Calculated results with some random noise added

A complex of one W atom in place of a host Hf atom and the Mg_Hf substitutional defect at nearest-neighbour separation in monoclinic HfO2 was studied in approximate HSE06, where its binding energy of the complex formed via Mg_Hf(-2) + W_Hf(0) → Mg_Hf–W_Hf(-2) equals 0.54 eV.
Within approximate HSE06, Mg on Al's site next to Y on Al's site in α-Al2O3 is found to have a neutral binding energy of 0.69 eV.